ML estimates (not simulated directly).

When CsAg2VTeS3 [P1] is calculated with ML-r2SCAN+rVV10, the predicted band-gap energy is 0.78 eV. When Re (0001) bonded to sinoite-type Si2N2O (110) is calculated with ML-r2SCAN+rVV10 with HSE06 band edges, the electron injection barrier is 4.09 eV. We ran ML-r2SCAN+rVV10 on Pt3Sn (111)/monolayer HfSe2 and found that its unrelaxed work of adhesion is 0.82 J/m2. When Sc2MnSbO7(101) [Imma] is calculated with ML-DFT (r2SCAN), the IP is 5.46 eV. When Cd(0001) on CuAlO2(01−12) (delafossite structure) is calculated with ML-r2SCAN+rVV10 with HSE06 band edges, the electron injection barrier is 1.32 eV. When Y2ScAs2 [P4/mbm] is calculated with ML-DFT (r2SCAN) (remark: without LO-TO splitting), the highest optical phonon frequency at Γ is 239 cm^-1. We ran ML-r2SCAN+U+rVV10 and HSE06 on K2Sr2U2Ti2Br13Cl3 [P-1] and found that its static dielectric constant ε0 is 7.3. When Mg4In2Sn3Sb3Ru2 [Cm] is calculated with ML-r2SCAN, quasi-harmonic to first order, the average linear CTE at 300 K (r2SCAN) is 12.3 10⁻⁶/K.